the Zn0.1875Cd0.8125Se–Al0.125Ga0.875Sb heterointerface (substrate: AlAs0.25Sb0.75(001)) was studied in ML-HSE06 + SOC (remark: this method failed a lab check), where its conduction-band offset (Al0.125Ga0.875Sb minus Zn0.1875Cd0.8125Se) equals 0.76 eV. the Zn0.25Mg0.75S–AlAs0.9375Sb0.0625 heterointerface (substrate: GaAs(001)) was studied in ML-HSE06 + SOC (remark: this method failed a lab check), where its conduction-band offset (AlAs0.9375Sb0.0625 minus Zn0.25Mg0.75S) equals -0.12 eV. the MgSe–InAs heterointerface (substrate: InAs(110)) was studied in ML-HSE06 + SOC (remark: this method failed a lab check), where its conduction-band offset (InAs minus MgSe) equals -1.23 eV. the In0.8125Ga0.1875As–In0.0625Al0.25Ga0.6875As0.375Sb0.625 heterointerface (substrate: GaSb(001)) was studied in ML-HSE06 + SOC (remark: this method failed a lab check), where its conduction-band offset (In0.0625Al0.25Ga0.6875As0.375Sb0.625 minus In0.8125Ga0.1875As) equals 0.73 eV. Within ML-HSE06 + SOC, the Al0.5625Ga0.4375Sb–In0.125Al0.5625Ga0.3125As0.125Sb0.875 heterointerface (substrate: GaSb(001)) (remark: this method failed a lab check) is found to have a conduction-band offset (In0.125Al0.5625Ga0.3125As0.125Sb0.875 minus Al0.5625Ga0.4375Sb) of -0.06 eV. Within ML-HSE06 + SOC, the In0.3125Al0.6875As–In0.6875Al0.3125P heterointerface (substrate: AlAs(001)) (remark: this method failed a lab check) is found to have a conduction-band offset (In0.6875Al0.3125P minus In0.3125Al0.6875As) of 0.01 eV. the In0.125Ga0.875P–AlAs0.75P0.25 heterointerface (substrate: GaP(001)) was studied in ML-HSE06 + SOC (remark: this method failed a lab check), where its conduction-band offset (AlAs0.75P0.25 minus In0.125Ga0.875P) equals -0.52 eV. GaAs0.875Sb0.125/GaSb on GaAs(001) was studied in ML-HSE06 + SOC (remark: this method failed a lab check), where its conduction-band offset (GaSb minus GaAs0.875Sb0.125) equals 0.24 eV.